Estimated by a model fitted to DFT

| Compound | Symmetry | System | Method | Remark | Result |
|---|---|---|---|---|---|
| h-BN | P63/mmc | complex of In replacing a B atom and interstitial B | surrogate HSE06 | - | binding energy (positive if they attract) (between neutral defects) 2.3 eV |
| silicon | - | B_i^0 | ML-HSE06 | - | migration barrier 0.77 eV |
| 4H-SiC | - | one Na atom in place of a host C atom next to F occupying one C site | ML-estimated HSE06 | - | defect-pair binding energy for F_C(+3) + Na_C(+1) → F_C–Na_C(+4) 0.84 eV |
| wurtzite AlN | P63mc | As_N-Zn_Al pair | estimated HSE06 | shallow levels aren't counted | E_C − ε(+1/0) 4.19 eV |
| zinc-blende CdTe | - | nearest-neighbor pair of a vacancy on the Cd site and a W atom occupying a Cd site | estimated HSE06 | - | binding energy (positive if they attract) (W_Cd(+2) + v_Cd(-2) → W_Cd–v_Cd(0)) 1.13 eV |
| Al2O3 | - | interstitial Pt atom in charge state +1, θ-phase | ML-predicted r2SCAN | - | kinetic barrier to long-range diffusion 0.56 eV |
| wurtzite GaN | P63mc | Si atom occupying a N site beside substitutional F on the N sublattice | ML-HSE06 | - | complex binding energy, F_N(+2) + Si_N(0) → F_N–Si_N(+2) 0.36 eV |
| ceria (CeO2) | - | Cd at a Ce site next to an extra, interstitial Na atom | ML-HSE06 | shallow levels aren't counted | ε(0/-1) − E_V 0.88 eV |
| TiO2 | - | +2 state of mobile interstitial Fe, rutile | estimated r2SCAN | - | migration barrier 1.26 eV |
| monoclinic HfO2 | - | interstitial N with substitutional La on the Hf site as its nearest neighbour | ML-estimated HSE06 | shallow levels aren't counted | transition level above valence band (-2/-4) 3.92 eV |
| rutile GeO2 | P42/mnm | substitutional Sb on the Ge site immediately neighbouring the Be-on-Ge substitution | ML-predicted HSE06 | - | binding energy (Fermi level at the valence band's top) 0.1 eV |
| zinc-blende GaAs | - | single Mo atom replacing Ga immediately neighbouring the C_As substitutional defect | surrogate HSE06 | - | binding energy (positive if they attract) (Fermi level at the valence band's top) 0.64 eV |
| Hf0.5Zr0.5O2 in hafnia's polar orthorhombic form, with Hf and Zr in alternate (001) planes | - | P_Hf-P_Hf pair | ML-predicted HSE06 | - | binding energy (positive if they attract) (P_Hf(-1) + P_Hf(-1) → P_Hf–P_Hf(-2)) 0.91 eV |
| TiN | Fm-3m | vacancy-mediated Fe diffusion, rock-salt, on N's site, paired with a vacancy of N | ML-r2SCAN | - | energy barrier for diffusion (excluding formation) 3.58 eV |
| zinc-blende GaP | F-43m | Ge on Ga's site next to Zn on Ga's site | ML-predicted HSE06 | - | fixed-charge binding energy (q = 0) 0.36 eV |
| rhombohedral LaAlO3 | R-3c | Hf_La substitution next to Li on the La site | surrogate HSE06 | - | binding energy (attraction positive) for Hf_La(+1) + Li_La(0) → Hf_La–Li_La(+1) 0.37 eV |
| 2H-MoS2 | P63/mmc | O replacing a S atom beside Ni on the Mo site | estimated HSE06 | - | neutral-state association energy 0.18 eV |
| monoclinic ZrO2 | - | B_Zr-W_Zr complex | ML-predicted HSE06 | - | binding energy associated with B_Zr(-1) + W_Zr(+1) → B_Zr–W_Zr(0) 0.61 eV |
| InGaZnO4 | P2/m | complex of a single B atom replacing Ga and substitutional W on the Ga site at nearest-neighbour separation, an ordered alloy | surrogate HSE06 | - | pair binding energy (B_Ga(0) + W_Ga(+1) → B_Ga–W_Ga(+1)) 0.25 eV |
| α-quartz SiO2 | P3221 | Ge replacing a Si atom paired with Li in place of one Si atom | estimated HSE06 | - | neutral-state association energy 0.57 eV |
| zinc-blende GaSb | - | W interstitial carrying total charge +2 | surrogate r2SCAN | - | diffusion barrier 1.18 eV |
| β-Ga2O3 | - | hafnium in place of one gallium atom paired with substitutional molybdenum on the gallium sublattice | ML-predicted HSE06 | - | charge-conserving binding energy for Hf_Ga(+1) + Mo_Ga(+1) → Hf_Ga–Mo_Ga(+2) -0.32 eV |
| zircon, ZrSiO4 | - | one Fe atom in place of a host Zr atom in the first coordination shell of the As_Zr substitutional defect | estimated HSE06 | - | binding energy (positive if they attract) (As_Zr(+1) + Fe_Zr(+1) → As_Zr–Fe_Zr(+2)) -0.21 eV |
| zinc-blende ZnS | F-43m | nearest-neighbor pair of Si replacing a S atom and a N atom occupying a S site | ML-HSE06 | - | energy released by the reaction N_S(0) + Si_S(+2) → N_S–Si_S(+2) 1.82 eV |
| wurtzite ZnO | - | Ag_Zn substitutional defect as a nearest neighbour of Ti substituting for Zn | ML-estimated HSE06 | - | binding energy of the complex formed via Ag_Zn(-1) + Ti_Zn(+2) → Ag_Zn–Ti_Zn(+1) 1.11 eV |
| diamond (C) | - | nearest-neighbor pair of P at a C site and Cu at a C site | surrogate HSE06 | shallow levels aren't counted | transition level for 0/-1 relative to the VBM 2.83 eV |
| Ag | - | K_Ag bound to a nearest-neighbour Ag vacancy, fcc | ML-estimated r2SCAN | - | migration barrier 1.14 eV |
| SiGe, ordered as zinc blende (the real alloy is random) | - | single Ge vacancy next to the S_Ge substitutional defect | ML-estimated HSE06 | - | equilibrium binding energy at the valence band's top 0.74 eV |
| zinc-blende ZnTe | - | complex of the O_Te substitutional defect and Hf substituting for Zn at nearest-neighbour separation | ML-HSE06 | - | binding energy of the pair in charge state +2 0.3 eV |
| 2H-WSe2 | - | one C atom in place of a host Se atom adjacent to Si occupying one W site | ML-HSE06 | - | complex binding energy, C_Se(0) + Si_W(0) → C_Se–Si_W(0) 0.31 eV |
| fluorite CaF2 | - | nearest-neighbor pair of silicon at a fluorine site and a molybdenum atom occupying a calcium site | surrogate HSE06 | shallow levels aren't counted | ε(+1/0) referenced to the valence band edge 4.96 eV |
| Y3Al5O12 | Ia-3d | diffusing Pd interstitials with charge +1, garnet | ML-HSE06 | - | migration barrier 0.54 eV |